Estimates, from a fitted model

For each compound: ML-estimated volume per atom [Å³]; ML-estimated Young modulus [gigapascals]; ML-estimated melting point [K]; ML-estimated thermal conductivity [W m⁻¹ K⁻¹]
LaCo is 23.2, 46, 1100, 9.7
La3Mn3Fe2Si3N11 is 12.47, 190, 1800, 5.2
monoclinic NbAgP2Se6 (P2/c) is 23.8, 37, 990, 1.65
TlLa2V5O16 (thallium lanthanum vanadium oxide) is 14.46, 67, 1300, 1.84
Rb4CaGe3O9 is 17.61, 65, 1400, 1.37
Mg2Zn2H2Se2O11 is 11.40, 90, 1100, 2.19
Co-Ir compound Co8Ir is 11.53, 230, 1700, 76
AgAlP4O12 is 13.40, 74, 1000, 1.79